maricite-type AgMgVO4 was studied in ML-r²SCAN (remark: without LO-TO splitting), where its highest zone-center phonon equals 893 cm-1.